Surrogate-model predictions

formula	symmetry	system	functional	remark	transition level above valence band (+4/+1) [eV]
monoclinic HfO2	P2_1/c	(P_O–Cu_i) defect complex	ML-predicted HSE	shallow levels aren't counted	2.01